Estimates, from a fitted model

For each compound: ML-estimated enthalpy of formation ΔH_f [eV per atom]; ML-estimated volume per atom [Å³]
U₅Si₃ | -0.38 21
ZnNi₂U₂ | -0.23 17.3
UCuMo₂O₉ | -2.22 14.5
PuF₃ | -4.14 13.5
Er4U4O11 | -3.60 14.3
PuGa₂ | -0.58 21
CaUO4 | -3.44 13.3
ThB4Au | -0.53 11.8